Properties predicted by machine learning (not calculations)

At the ML-r²SCAN level, Ca7LaY14Ag4Sn6 in C2 shows an interband imaginary permittivity ε″ at 1 eV of 31.0.
According to ML-r²SCAN, Lu₂Ru₂WO₁₀ in Fd3̄m, no. 227 (300 K) has a 100 × κ_C/(κ_P + κ_C) of 17.4.